Ta4ZnSi in I422, (321) surface / ML-DFT (r2SCAN) / specific surface energy: 2.84 J/m2
KZn2H5 in Pnma, orthorhombic, (212) surface, from the bulk band edges / ML-hybrid DFT (HSE06) / IP: 6.21 eV
I4/mmm In(110) on Fm-3m CaS(100) / ML-r2SCAN+rVV10 with HSE06 band edges (remark: this method failed a lab check) / ΦBn: 1.15 eV
MgHgSe2 in Pmc21, orthorhombic, Co on the Hg site, at the allowed chemical potentials that minimize its formation energy / ML-r2SCAN+rVV10 with HSE06 band edges (remark: further charges may be stable) / midgap formation energy: 0.22 eV
ML SnSe/Os(0001) interface / ML-r2SCAN+rVV10 with HSE06 band edges (remark: this method failed a lab check) / ΦBn: 0.72 eV
NaC2N3 in Imm2, orthorhombic, (010) surface / ML-r2SCAN+rVV10 / IP: 6.09 eV
amorphous Al55Ta28Y17 oxide / ML-r2SCAN+rVV10 (remark: a learned potential made the glass) / elastic modulus (E): 125 GPa
glassy Si0.73Sc0.18Sr0.09O1.192N0.419 / an ML model of a learned potential / mass per unit volume: 2.93 g cm⁻³